Calculated results with some random noise added

monoclinic HfO2 (space group P21/c), Sn on Hf's site next to Ti on Hf's site / approximate HSE06 / E<sub>b</sub> ((Sn<sub>Hf</sub>–Ti<sub>Hf</sub>)<sup>+</sup> formed from Sn<sub>Hf</sub><sup>0</sup> + Ti<sub>Hf</sub><sup>+</sup>, positive = bound): -0.17 eV
Ga1 N1, Ge<sub>Ga</sub>-Si<sub>Ga</sub> / approximate HSE06 / E<sub>b</sub> ((Ge<sub>Ga</sub>–Si<sub>Ga</sub>)<sup>2+</sup> formed from Ge<sub>Ga</sub><sup>+</sup> + Si<sub>Ga</sub><sup>+</sup>, positive = bound): -0.47 eV
bixbyite In<sub>2</sub>O<sub>3</sub> (space group Ia-3), Zn<sub>In</sub>-H<sub>i</sub> / approximate HSE06 / E<sub>b</sub> ((Zn<sub>In</sub>–H<sub>i</sub>)<sup>0</sup> formed from Zn<sub>In</sub><sup>-</sup> + H<sub>i</sub><sup>+</sup>, positive = bound): 0.65 eV
rutile SnO<sub>2</sub> (space group P4<sub>2</sub>/mnm), Ga<sub>Sn</sub>-Zn<sub>Sn</sub> / approximate HSE06 (remark: the host may rearrange around Ga_Sn–Zn_Sn(0)) / E<sub>b</sub> ((Ga<sub>Sn</sub>–Zn<sub>Sn</sub>)<sup>0</sup> formed from Ga<sub>Sn</sub><sup>0</sup> + Zn<sub>Sn</sub><sup>0</sup>, positive = bound): 1.77 eV